# Approximate values from a learned model for known or invented materials (not first-principles results)

ML-r2SCAN+rVV10 gives NbSe₂/ML PdSe₂ an unrelaxed work of adhesion of 0.30 J m⁻².
ML-r2SCAN+rVV10 predicts that ZrN(100)/ML HfS₂ has an unrelaxed work of adhesion of 1.74 J m⁻².
ML-r2SCAN+rVV10 gives PtTe/ML ZrNCl an unrelaxed work of adhesion of 0.23 J m⁻².
ML-r2SCAN+rVV10 predicts that HfSiS/ML h-BN has an unrelaxed work of adhesion of 0.28 J m⁻².